Neural-network predictions for possibly hypothetical materials (not calculations)

Crystal, Functional, Valence band offset (CdTe relative to SrY₂O₄) [eV]
CdTe (110)/SrY₂O₄ (001) heterointerface, ML-r2SCAN+rVV10 with HSE06 band edges, 1.7